Surrogate-model predictions

hafnon, HfSiO4, Zr on the Si sublattice and the Y-on-Si substitution on neighbouring sites by ML-predicted HSE06 -> binding energy when E_F lies at the valence band's top -0.02 eV
monoclinic ZrO2 (P21/c), nearest-neighbor pair of manganese on the zirconium site and arsenic at a zirconium site by estimated HSE06 -> fixed-charge binding energy (q = 0) 0.44 eV
HfO2 (Pca21), nearest-neighbor pair of substitutional La on the Hf sublattice and a F_O substitution by surrogate HSE06 (remark: shallow levels aren't counted) -> transition level above valence band (+1/0) 0.56 eV
alpha-quartz silicon dioxide, vanadium interstitial paired with Be replacing Si by ML-hybrid DFT (HSE06) -> complex binding energy (Be_Si (q = -2) + vanadium_i (q = +2) ⇌ (Be_Si–vanadium_i) (q = 0), isolated defects minus complex) 4.3 eV
B4 ZnO, nearest-neighbor pair of Ga on the O site and a Ba atom occupying a Zn site by ML-estimated HSE06 -> association energy for Ba_Zn(0) + Ga_O(+3) → Ba_Zn–Ga_O(+3) 0.86 eV
θ-Al2O3, single Fe atom replacing Al in the first coordination shell of the Ga_Al substitutional defect by ML-estimated HSE06 -> binding energy of the neutral pair -0.04 eV
wurtzite AlN, Mo_Al-Ti_Al complex by ML-predicted HSE06 (remark: shallow levels aren't counted) -> transition level above valence band (-1/-2) 5.29 eV
rhombohedral LaAlO3, one P atom in place of a host O atom adjacent to the Mg_Al substitutional defect by estimated HSE06 (remark: shallow levels aren't counted) -> transition level above valence band (+2/0) 2.19 eV